Rough figures, taken from calculations and perturbed at random

{"compound": "alpha-Al2O3", "space_group": "R-3c", "system": "Y on Al's site next to a vacancy of Al", "method": "approximate DFT-HSE06", "remark": "the host may rearrange around Y_Al–v_Al(+3); Y_Al–v_Al can rearrange into a lower defect; v_Al(+2) can rearrange into a lower defect; the host may rearrange around v_Al(+2); v_Al can rearrange into a lower defect", "binding energy of the complex (isolated defects minus complex) for Y_Al⁺ + V_Al²⁺ ⇌ (Y_Al-V_Al)³⁺ [eV]": 0.18}
{"compound": "4H-silicon carbide", "space_group": "P63mc, no. 186", "system": "nearest-neighbor O_C–B_C pair", "method": "approximate DFT-HSE06", "binding energy of the complex (isolated defects minus complex) for B_C⁻ + O_C⁺ ⇌ (B_C-O_C)⁰ [eV]": 0.66}
{"compound": "beta-gallium oxide", "space_group": "C2/m, no. 12", "system": "nearest-neighbor N_O–In_Ga pair", "method": "approximate DFT-HSE06", "binding energy of the complex (isolated defects minus complex) for neutral pair from neutral constituents [eV]": -0.33}
{"compound": "aluminum nitride", "system": "nearest-neighbor Hf_Al–B_Al pair", "method": "approximate DFT-HSE06", "binding energy of the complex (isolated defects minus complex) for neutral pair from neutral constituents [eV]": 0.71}
{"compound": "monoclinic HfO2", "space_group": "P21/c", "system": "Ba on Hf's site next to C on O's site", "method": "approximate DFT-HSE06", "remark": "the host may rearrange around Ba_Hf–C_O(+6); Ba_Hf–C_O(+6) may not be converged; the host may rearrange around Ba_Hf(0); the host may rearrange around C_O(+6); C_O(+6) may not be converged", "binding energy of the complex (isolated defects minus complex) for Ba_Hf⁰ + C_O⁶⁺ ⇌ (Ba_Hf-C_O)⁶⁺ [eV]": 1.26}